Rough figures, taken from calculations and perturbed at random

Crystal; Space group; System; Theory; Result
silicon; -; nearest-neighbor pair of an iron atom at an interstitial site and a Ga_Si substitution; approximate HSE06; binding energy (Fermi level at the conduction band's bottom) 0.09 eV
monoclinic HfO2; -; Sr occupying one Hf site directly beside Ta on the Hf sublattice; approximate HSE06; fixed-charge binding energy for Sr_Hf(-1) + Ta_Hf(+1) → Sr_Hf–Ta_Hf(0) 0.27 eV
HfZrO4; Pc; one Y atom in place of a host Hf atom paired with the La-on-Zr substitution at nearest-neighbour distance, an ordered alloy; approximate HSE06; binding energy (positive if they attract) (Fermi level at the conduction band's bottom) -0.21 eV